Surrogate-model predictions

## 3C-carborundum, interstitial vanadium diffusion, charge state +3
ML-r2SCAN results
migration barrier: 3.01 eV

## zinc-blende InP, nearest-neighbor pair of a Cu_In substitution and aluminum on the indium site
ML-HSE06 results
defect-pair binding energy for Al_In(0) + Cu_In(0) → Al_In–Cu_In(0): 0.05 eV

## m-HfO2, nearest-neighbour configuration of an extra Cu atom between lattice sites and Ta substituting for Hf
ML-HSE06 results
binding energy of the pair in charge state +2: -0.05 eV

## β-Ga2O3, Ti on Ga's site next to W on Ga's site
ML-estimated HSE06 results
binding energy associated with Ti_Ga(+1) + W_Ga(+2) → Ti_Ga–W_Ga(+3): -0.68 eV

## Ge, interstitial Lu atom carrying total charge +1, diamond-cubic
ML-predicted HSE06 results
rate-limiting migration barrier: 1.59 eV

## alpha-quartz GeO2 in P3121, calcium on the germanium site paired with substitutional manganese on the germanium sublattice
ML-HSE06 results
pair binding energy (Ca_Ge(0) + Mn_Ge(+1) → Ca_Ge–Mn_Ge(+1)): 1.19 eV

## monoclinic ZrO2 in P21/c, Ba at a Zr site paired with Ga in place of one O atom
ML-estimated HSE06 results
remark: shallow levels aren't counted
transition level below conduction band (+3/+1): 2.7 eV

## beta-Si3N4, Li at a site normally held by Si with O on the N sublattice as its nearest neighbour
surrogate HSE06 results
binding energy with pair and constituents neutral: 5.42 eV